Machine-learning estimates, not calculations

the orthorhombic Ru<sub>5</sub>Si<sub>3</sub>(110)/orthorhombic BaCu<sub>2</sub>Se<sub>2</sub>(100) interface was studied in ML-predicted r2SCAN+rVV10 (remark: this method failed a lab check: work of separation), where its ideal work of separation equals 2.66 J m⁻².
Within ML-predicted r2SCAN+rVV10, the cubic Sc<sub>3</sub>InN(110)/tetragonal Sn(100) interface is found to have an ideal work of separation of 1.94 J m⁻².
P63/mmc Co(10-11) on P-43m Cu3NbSe4(110) was studied in ML-predicted r2SCAN+rVV10 (remark: this method failed a lab check: work of separation), where its ideal work of separation equals 1.65 J m⁻².
Within ML-predicted r2SCAN+rVV10, I4/mcm Co2B(110) on P6/mmm YSi2(11-20) is found to have an ideal work of separation of 4.21 J m⁻².
Within ML-predicted r2SCAN+rVV10, the tetragonal CoPt(101)/orthorhombic IrSi(011) interface is found to have an ideal work of separation of 3.19 J m⁻².
Within ML-predicted r2SCAN+rVV10, P6/mmm LaGa2(10-12) on Fm-3m Ag(100) is found to have an ideal work of separation of 1.77 J m⁻².
the trigonal ZrS<sub>2</sub>(0001)/rhombohedral CaUO<sub>4</sub>(01-12) interface was studied in ML-predicted r2SCAN+rVV10, where its ideal work of separation equals 0.35 J m⁻².
the rock-salt KI(110)/monoclinic MgWO<sub>4</sub>(010) interface was studied in ML-predicted r2SCAN+rVV10, where its ideal work of separation equals 0.31 J m⁻².
Within ML-predicted r2SCAN+rVV10, the fcc Cu(111)/orthorhombic Hf<sub>3</sub>AlN(010) interface is found to have an ideal work of separation of 4.01 J m⁻².
Within ML-predicted r2SCAN+rVV10, P4132 Nb3Al2C(100) on Pm-3m LaPb3(100) is found to have an ideal work of separation of 2.43 J m⁻².
Within ML-predicted r2SCAN+rVV10, Ce(111) bonded to β-YF3-structured YF<sub>3</sub>(010) (remark: this method failed a lab check: a work of adhesion's change between two substrates) is found to have an ideal work of separation of 0.74 J m⁻².
Within ML-predicted r2SCAN+rVV10, the hexagonal C(0001)/zinc-blende AlSb(111)A interface (remark: this method failed a lab check: work of separation) is found to have an ideal work of separation of 0.28 J m⁻².